Estimated by a model fitted to DFT

* wurtzite GaN (P63mc), P_N substitution paired with Y in place of one Ga atom: ML-estimated HSE06 complex binding energy, P_N(+1) + Y_Ga(0) + 4 h⁺ → P_N–Y_Ga(+5) 0.24 eV
* h-BN (P63/mmc), niobium replacing a boron atom beside cadmium at a boron site: surrogate HSE06 (remark: shallow levels aren't counted) position of the 0/-1 level above the VBM 3.64 eV
* 4H-SiC, Ti-on-Si substitution with the Ti_Si substitutional defect as its nearest neighbour: ML-HSE06 binding energy (positive if they attract) (Ti_Si(-1) + Ti_Si(0) → Ti_Si–Ti_Si(-1)) 0.28 eV
* zinc-blende GaAs, Hf interstitial, q = +2: surrogate r2SCAN migration energy 1.74 eV
* wurtzite ZnO, Zn at a site normally held by O in the first coordination shell of substitutional Fe on the Zn site: estimated HSE06 binding energy (positive if they attract) (Fe_Zn(0) + Zn_O(+1) → Fe_Zn–Zn_O(+1)) 1.54 eV
* beta-Si3N4 (P63/m), silicon atom at an interstitial site beside phosphorus replacing a nitrogen atom: estimated HSE06 (remark: shallow levels aren't counted) depth of the +2/+1 level below the CBM 2.95 eV
* Al2O3, C on interstitial sites carrying total charge +4, θ-phase: ML-predicted HSE06 migration barrier 1.73 eV
* polar orthorhombic HfO2, substitutional tungsten on the hafnium sublattice paired with a missing oxygen atom: ML-estimated HSE06 (remark: shallow levels aren't counted) transition level below conduction band (-2/-3) 1.05 eV
* rutile GeO2, Cl on O's site next to P on O's site: estimated HSE06 pair binding energy at total charge +2 0.11 eV
* bixbyite Sc2O3, Zr on Sc's site next to interstitial Co: surrogate HSE06 binding energy associated with Zr_Sc(+1) + Co_i(0) → Zr_Sc–Co_i(+1) 0.19 eV
* Y2O3, 0 state of Te(O) diffusing via V(O), bixbyite: ML-HSE06 migration barrier 3.11 eV
* wurtzite AlN, 1NN complex of an extra Co atom between lattice sites with B on the Al sublattice: ML-predicted HSE06 binding energy (positive if they attract) (B_Al(+1) + Co_i(+2) → B_Al–Co_i(+3)) 0.82 eV
* diamond cubic Si (Fd-3m), interstitial Cr next to interstitial Li: ML-predicted HSE06 binding energy with pair and constituents neutral 0.34 eV
* hexagonal La2O3, Sb at a La site next to Y at a La site: ML-HSE06 neutral complex dissociation energy 0.14 eV
* InGaZnO4 (P2/m), Ag substituting for In as a nearest neighbour of Mg at a site normally held by Zn, an ordered alloy: ML-HSE06 reaction energy gain for Ag_In(-2) + Mg_Zn(0) → Ag_In–Mg_Zn(-2) 0.04 eV
* bixbyite In2O3 (Ia-3), Te_O-V_In complex: ML-predicted HSE06 binding energy for all-neutral constituents 4.06 eV
* α-quartz SiO2, one N atom in an interstitial position in the first coordination shell of P at a site normally held by Si: surrogate HSE06 binding energy in the neutral charge state 4.55 eV
* rutile SnO2 (P42/mnm), nearest-neighbor pair of interstitial Li and Ag replacing a Sn atom: ML-estimated HSE06 complex binding energy, Ag_Sn(-3) + Li_i(+1) → Ag_Sn–Li_i(-2) 1.9 eV
* MgO (Fm-3m), Cl atom at an interstitial site beside a V_Mg vacancy: ML-predicted HSE06 binding energy for v_Mg(-1) + Cl_i(+1) → v_Mg–Cl_i(0) 2.79 eV
* C (Fd-3m), N_C-Zn_C pair: surrogate HSE06 binding energy of the neutral pair 5.36 eV
* monoclinic ZrO2, Na on the Zr sublattice as a nearest neighbour of an interstitial O atom: ML-predicted HSE06 (remark: shallow levels aren't counted) ε(+1/0) − E_V 1.12 eV
* In0.5Ga0.5As, with In and Ga in alternate (001) planes (the real alloy is mostly random), 1NN complex of an extra Na atom between lattice sites with a single Ta atom replacing Ga: ML-HSE06 (remark: shallow levels aren't counted) distance of the +2/+1 level below the conduction band 0.37 eV
* hafnon, HfSiO4, Y replacing a Hf atom beside Cd substituting for Hf: estimated HSE06 binding energy with pair and constituents neutral 0.43 eV
* CaF2 (Fm-3m), In_i(+1), fluorite-type: ML-estimated r2SCAN rate-limiting migration barrier 1.11 eV
* YF3, N in interstitial configuration [+3], orthorhombic: estimated HSE06 rate-limiting migration barrier 1.14 eV
* Hf0.5Zr0.5O2 in hafnia's polar orthorhombic form, with Hf and Zr in alternate (001) planes, In on Hf's site next to N on O's site: ML-estimated HSE06 (remark: shallow levels aren't counted) ε(+4/+3) referenced to the valence band edge 1.25 eV
* orthorhombic Si2N2O, nearest-neighbor pair of the O vacancy and a Hf atom occupying a Si site: ML-predicted HSE06 energy released by the reaction Hf_Si(-1) + v_O(-1) → Hf_Si–v_O(-2) 1.73 eV
* orthorhombic NiSi, substitutional Cu on the Si sublattice diffusing with a Si vacancy: ML-r2SCAN diffusion barrier 1.62 eV
* cuprite Cu2O, complex of Zr at a Cu site and a H interstitial: ML-predicted HSE06 (remark: shallow levels aren't counted) transition level below conduction band (+1/0) 1.38 eV
* cubic CeO2, Be_i-N_i pair: ML-predicted HSE06 charge-conserving binding energy for Be_i(+2) + N_i(+2) → Be_i–N_i(+4) -0.14 eV
* tetragonal SrTiO3, Cd in place of one Ti atom beside C at an O site: estimated HSE06 (remark: shallow levels aren't counted) +2/-2 transition level relative to the CBM (downward) 0.6 eV
* Y3Al5O12 (Ia-3d), migration of interstitial C, garnet, charge 0: estimated r2SCAN long-range migration barrier 1.47 eV